NiSnP2S6 [R3] was studied in ML-r²SCAN+rVV10, where its formation energy equals -0.35 eV/atom.
H_i in β-Mg2Si was studied in an ML model of the study of a defect (r²SCAN, against HSE06's band edges) (remark: further charges may be stable), where its defect's formation energy in mid-gap, under the growth that favours it equals 1.40 eV.
amorphous 66.7In2O3–33.3TiO2 (mol%) was studied in ML-r²SCAN+rVV10 (remark: a learned potential made the glass), where its formation energy equals -2.13 eV/atom.
Within ML-r²SCAN and r²SCAN+rVV10, HgBr2 (mercury bromide) [Pnna] is found to have a static dielectric constant of 11.6.
Within ML-r2SCAN meta-GGA, the (0001) surface of Nb4SbN2 [P63/mmc] is found to have a surface energy of 1.13 J/m2.
Within ML-r2SCAN meta-GGA, SrZr3N3S2F [Amm2] is found to have a bulk modulus of 106 GPa.
Within ML-r²SCAN+rVV10 with HSE06 band edges, rhombohedral MgCN2(01-12) contacted by hexagonal Tb(0001) (remark: this method failed a lab check; 4f levels left out) is found to have an electron barrier of 1.31 eV.
F on Se's site in InSe [C2/m] (in the growth that favours it most) was studied in ML-r²SCAN+rVV10 with HSE06 band edges (remark: further charges may be stable), where its formation energy with Fermi level in mid gap equals 0.76 eV.
Within ML-r²SCAN+rVV10, GaPSe2S2 [C2] is found to have a mean electron effective mass of 0.76 m_e.
the β-Al0.5Ga1.5O3/β-Al0.5In0.5GaO3 heterojunction on β-Ga2O3(−201) was studied in an ML model of a dielectric-dependent hybrid with spin–orbit coupling (remark: this method failed a lab check), where its hole barrier from the first layer into the second equals -0.42 eV.
Cu3Au(111) on corundum-type In2O3(0001) was studied in ML-r²SCAN+rVV10 with HSE06 band edges, where its electron barrier equals -0.02 eV.
amorphous Mg25As24Te27S24 was studied in ML-r²SCAN+rVV10 (remark: a learned potential made the glass), where its formation energy equals -0.53 eV/atom.